Crystal & Method & Remark & Effective work function [eV] \\
\hline
WNi/amorphous ZrO₂ stack, with 2 interfacial O atoms per nm² & ML-r2SCAN & a learned potential made the glass; this method failed a lab check & 4.29 \\
In₃Ru/amorphous Al₂O₃ stack & ML-r2SCAN & a learned potential made the glass; this method failed a lab check & 3.95 \\
W3Rh on amorphous ZrO2 & ML-r2SCAN & a learned potential made the glass; this method failed a lab check & 4.15 \\
largely disordered BaTi on amorphous HfO2 with 4.5 O/nm² between them & ML-r2SCAN & a learned potential made the glass; this method failed a lab check & 3.26 \\
Ta₃Os/amorphous HfSiO₄ stack & ML-r2SCAN & a learned potential made the glass; this method failed a lab check & 4.13 \\
Cd3Zr on amorphous HfSiO4 with 2 O/nm² between them & ML-r2SCAN & a learned potential made the glass; this method failed a lab check & 4.18 \\
NiPt/amorphous HfO₂ stack, with 7 interfacial O atoms per nm² & ML-r2SCAN & a learned potential made the glass; this method failed a lab check & 5.93 \\
MnNi/amorphous SiO₂ stack & ML-r2SCAN & a learned potential made the glass; this method failed a lab check & 4.28 \\
Au3Ta on amorphous HfO2 & ML-r2SCAN & a learned potential made the glass; this method failed a lab check & 4.39 \\
BaLa/amorphous HfSiO₄ stack, with 4.5 interfacial O atoms per nm² & ML-r2SCAN & a learned potential made the glass; this method failed a lab check & 3.59 \\
crystalline V₃MoN₄/amorphous HfO₂ stack & ML-r2SCAN & a learned potential made the glass; this method failed a lab check & 3.99 \\
Os/amorphous ZrO₂ stack, with 7 interfacial O atoms per nm² & ML-r2SCAN & a learned potential made the glass; this method failed a lab check & 5.28 \\
crystalline Ta₃Zr/amorphous Al₂O₃ stack, with 4.5 interfacial O atoms per nm² & ML-r2SCAN & a learned potential made the glass; this method failed a lab check & 3.87 \\
crystalline Hf3V on amorphous ZrO2 & ML-r2SCAN & a learned potential made the glass; this method failed a lab check & 3.59 \\
crystalline TcW/amorphous Al₂O₃ stack, with 4.5 interfacial O atoms per nm² & ML-r2SCAN & a learned potential made the glass; this method failed a lab check & 4.74 \\
Ag₃Mo/amorphous ZrO₂ stack & ML-r2SCAN & a learned potential made the glass; this method failed a lab check & 4.05 \\
Mo₃Mg/amorphous HfSiO₄ stack & ML-r2SCAN & a learned potential made the glass; this method failed a lab check & 3.78 \\
largely disordered MgSr on amorphous Al2O3 with 2 O/nm² between them & ML-r2SCAN & a learned potential made the glass; this method failed a lab check & 3.10 \\
Rh₃Al/amorphous SiO₂ stack & ML-r2SCAN & a learned potential made the glass; this method failed a lab check & 4.55 \\
Sn₃Cr/amorphous SiO₂ stack & ML-r2SCAN & a learned potential made the glass; this method failed a lab check & 4.17 \\
crystalline OsRh/amorphous HfO₂ stack & ML-r2SCAN & a learned potential made the glass; this method failed a lab check & 4.81 \\
Sr₃Ni/amorphous Al₂O₃ stack & ML-r2SCAN & a learned potential made the glass; this method failed a lab check & 3.24 \\
crystalline W3Mo on amorphous SiO2 & ML-r2SCAN & a learned potential made the glass; this method failed a lab check & 4.27 \\
HfCr/amorphous Al₂O₃ stack & ML-r2SCAN & a learned potential made the glass; this method failed a lab check & 3.59 \\